| compound | symmetry | theory | result |
|---|---|---|---|
| Pt<sub>2</sub>Pd<sub>5</sub>Cr<sub>2</sub> | C2, #5 | ML-r²SCAN | lead of parallel spins over the best other order -131 meV per magnetic atom |
| Ba<sub>2</sub>CaZr<sub>3</sub>B<sub>6</sub>O<sub>18</sub> | R3, #146 | ML-PBE0 | volume 13 Å³/atom |